Neural-network predictions for known or invented materials (not calculations)

[ML-r²SCAN+rVV10] I-42d CuInS2(101) on Fm-3m K2Te(110) (remark: this method failed a lab check): work of separation = 0.65 J/m²
[ML-r²SCAN+rVV10] YSb(100) grown on CsCl(110) (remark: this method failed a lab check): work of separation = 0.41 J/m²
[ML-r²SCAN+rVV10] P-3m1 CaI2(0001) on Pnma YCuS2(100), fit 2 (remark: this method failed a lab check): work of separation = 0.19 J/m²
[ML-r²SCAN+rVV10] cubic ZnS(110) grown on RbPrSe2(10-14) (remark: this method failed a lab check): work of separation = 0.44 J/m²
[ML-r²SCAN+rVV10] TiSi2(010) [Cmcm] grown on MgSb2O6(001), fit 2 (remark: this method failed a lab check): work of separation = 3.90 J/m²
[ML-r²SCAN+rVV10] Ta5Si3(101) grown on BeS(110) (remark: this method failed a lab check): work of separation = 1.55 J/m²
[ML-r²SCAN+rVV10] Pm-3m SrTl(100) on P213 FeSi(100) (remark: this method failed a lab check): work of separation = 2.20 J/m²
[ML-r²SCAN+rVV10] Ba2ZrO4(110) grown on Ho2O3(110) (remark: this method failed a lab check): work of separation = 1.52 J/m²
[ML-r²SCAN+rVV10] AlN(10-10) grown on AlAs(110) (remark: this method failed a lab check): work of separation = 1.40 J/m²
[ML-r²SCAN+rVV10] BaO(100) grown on AgIn5Se8(001) (remark: this method failed a lab check): work of separation = 0.59 J/m²
[ML-r²SCAN+rVV10] Ta(110) grown on BP(110), fit 4 (remark: this method failed a lab check): work of separation = 3.96 J/m²
[ML-r²SCAN+rVV10] Pt(111) grown on MgO(100) (remark: this method failed a lab check): work of separation = 1.01 J/m²
[ML-r²SCAN+rVV10] V2B3(010) grown on BaZnO2(10-10) (remark: this method failed a lab check): work of separation = 2.55 J/m²
[ML-r²SCAN+rVV10] Bi2O3(010) grown on Bi2Te3(0001) (remark: this method failed a lab check): work of separation = 0.26 J/m²
[ML-r²SCAN+rVV10] P213 CoSi(111) on P42/mnm SnO2(100) (remark: this method failed a lab check): work of separation = 2.24 J/m²
[ML-r²SCAN+rVV10] KBr(100) grown on cubic HfO2(111) (remark: this method failed a lab check): work of separation = 0.29 J/m²
[ML-r²SCAN+rVV10] Fe(100) grown on Sr2In2O5(100) (remark: this method failed a lab check): work of separation = 2.60 J/m²
[ML-r²SCAN+rVV10] P213 PdGa(100) on Fm-3m LiF(100) (remark: this method failed a lab check): work of separation = 0.38 J/m²
[ML-r²SCAN+rVV10] SrAg5(10-10) grown on α-W(100) (remark: this method failed a lab check): work of separation = 2.89 J/m²
[ML-r²SCAN+rVV10] Cr5B3(101) grown on SrO(100) (remark: this method failed a lab check): work of separation = 1.48 J/m²
[ML-r²SCAN+rVV10] CoSi(100) grown on CdTe(111)B (remark: this method failed a lab check): work of separation = 1.31 J/m²
[ML-r²SCAN+rVV10] P63/mmc RhTe(10-10) on Cmc21 ZrGeTe4(010) (remark: this method failed a lab check): work of separation = 0.31 J/m²
[ML-r²SCAN+rVV10] CaF2(111) grown on CaIn2P2(0001) (remark: this method failed a lab check): work of separation = 0.43 J/m²
[ML-r²SCAN+rVV10] R-3m NaHF2(11-20) on I-42d SiO2(100) (remark: this method failed a lab check): work of separation = 1.73 J/m²
[ML-r²SCAN+rVV10] Pnma BeAl2O4(100) on P42/mnm TiO2(100), fit 3 (remark: this method failed a lab check): work of separation = 1.55 J/m²
[ML-r²SCAN+rVV10] YAlO3(100) grown on ScPtSb(110) (remark: this method failed a lab check): work of separation = 1.42 J/m²
[ML-r²SCAN+rVV10] V3Sb(110) grown on Si(110), fit 3 (remark: this method failed a lab check): work of separation = 4.78 J/m²
[ML-r²SCAN+rVV10] R32 Ni3Se2(10-11) on R3m Sb2TeSe2(0001) (remark: this method failed a lab check): work of separation = 0.43 J/m²
[ML-r²SCAN+rVV10] Y2O3(110) grown on NaLuS2(10-11) (remark: this method failed a lab check): work of separation = 1.07 J/m²
[ML-r²SCAN+rVV10] Sr3As4(110) grown on BaTe3(100) (remark: this method failed a lab check): work of separation = 0.80 J/m²
[ML-r²SCAN+rVV10] Cu3TaTe4(100) grown on GdF3(01-12) [R-3c] (remark: this method failed a lab check): work of separation = 0.44 J/m²
[ML-r²SCAN+rVV10] Si2CN4(100) grown on cubic BN(100) (remark: this method failed a lab check): work of separation = 2.83 J/m²